Surrogate-model predictions

## rutile GeO2 in P42/mnm, As on Ge's site next to Lu on Ge's site
ML-estimated HSE06 results
remark: shallow levels aren't counted
thermodynamic +1/0 level above the valence band: 0.32 eV